Learned estimates of DFT results for possibly hypothetical materials (not first-principles results):

ML-r²SCAN+rVV10 run on orthorhombic CsLa2NaS3Se (space group Cmcm) finished: estimated energy gap = 2.45 eV
ML-DFT-r2SCAN run on hexagonal Ho5In3Si (space group P63/mcm) (remark: 4f levels left out) finished: estimated energy gap = 0.00 eV
ML-DFT-r2SCAN run on Zr8Co2Pd (space group C2/m), (001) surface finished: surface energy per unit area = 1.67 J m-2
ML-DFT-r2SCAN run on trigonal barium hexafluorostannate (space group P312) finished: shear modulus = 17.9 GPa